VS<sub>4</sub> (010) surface (C2/c), from the bulk band edges / ML-r2SCAN+rVV10 / ionisation energy: 5.07 eV
Mg8Sc2In3Cu9Se20 (P1) / ML-r²SCAN / formation enthalpy: -0.95 eV per atom
F-43m InP(110) on P4/mmm TiAl(110) / ML-r2SCAN+rVV10 (remark: this method failed a lab check) / work of separation: 1.89 J m-2
InCu in contact with amorphous Al<sub>2</sub>O<sub>3</sub> / ML-r²SCAN (remark: a learned potential made the glass; this method failed a lab check) / EWF: 4.04 eV